Predictions of a model fitted to DFT for known or invented materials.

crystal & symmetry & method & ρ(300 K) [micro-ohm cm] \\
\hline
Pt9GaSn2 & P4/mmm, tetragonal & ML-r2SCAN & 44 \\